* 3C-SiC(001)–Ta₃Sn interface: ML-r2SCAN meta-GGA interface energy 1.81 J/m²
* YB12 on ZnO(10-10): ML-r2SCAN meta-GGA interface energy -0.13 J/m²
* Cd₂SeTe(001)–Pd₃B interface: ML-r2SCAN meta-GGA interface energy 0.62 J/m²
* Hf5Ga3 on GaN(10-10): ML-r2SCAN meta-GGA interface energy 0.08 J/m²